Estimates, from a fitted model

For each compound: ML-estimated volume per atom [Å³]; ML-estimated total thermal conductivity [W/m·K]; ML-estimated shear modulus [GPa]; ML-estimated bulk modulus B [GPa]; ML-estimated formation enthalpy [eV/atom]
Ca9Ga8GeTe11S12, 26.7 0.91 18.1 38.5 -1.28
LaAg2, 24.0 21.6 16.4 60 -0.27
Sc3Ni4, 15.14 18.8 43.2 122 -0.51
C9.92Ga0.08H8Br, 11.15 3.61 4.52 9.4 0.07
Rb0.4Cs0.6LiMnS2, 24.0 1.21 16.8 28.7 -1.36
Er0.98Tb0.02AgGe, 20.1 1.90 55 94 -0.67
Ca3CuO6Sb, 12.73 1.99 58 121 -2.48
Cu2Mo2.8Ni0.2Se4, 18.63 1.71 32.7 70 -0.45
In2Sb2H16C4Se7S2, 16.58 1.36 6.5 12.4 -0.18
NiPH4Nd3Br2O4, 15.15 1.91 27.0 52 -2.07
C8H11F2CuO2, 9.35 2.24 7.3 13.3 -0.41
Ru4S5Br2, 18.12 4.95 42.1 81 -0.55
Zn0.8Ir0.2Si, 15.71 16.5 62 113 -0.18
Ga2SbRh5, 14.55 9.8 68 195 -0.53
Mg0.88Cu0.12O (Fm-3m, cubic), 9.40 10.0 107 156 -2.81
Na6Cr2Pb5O14, 16.11 1.19 17.8 39.5 -1.63
SeH12C4O3 (P2_1/c, monoclinic), 8.95 1.59 7.9 13.4 -0.39
Si2O3N2Cl5, 22.3 2.03 6.5 10.2 -1.13
GeAsNO2F2, 15.30 2.12 16.3 21.1 -1.52
YCuSb2, 22.5 22.8 26.5 75 -0.71
GdAsO, 18.02 3.49 46.7 95 -2.46
KHf2CuF11, 14.41 1.71 23.1 35.4 -3.47
K3Co3C12SeO14, 17.82 2.86 10.7 28.1 -1.03
NaCuBLi3, 16.99 24.9 14.8 28.0 -0.03